Estimated by a model fitted to DFT

estimated r2SCAN+rVV10 gives P63/mmc Zr2InN(0001) on Cmc21 Bi2GeO5(100) (remark: this method failed a lab check: work of separation) a work of interfacial separation of 4.7 J m-2.
estimated r2SCAN+rVV10 gives P21/m TaSe3(001) on P63/mmc InSe(0001) (remark: this method failed a lab check: work of separation) a work of interfacial separation of 0.2 J m-2.